compound & symmetry & functional & ε_inf \\
\hline
F10 Sn1 Te2 & C2/c, No. 15 & ML-r2SCAN and r2SCAN+rVV10 & 2.8 \\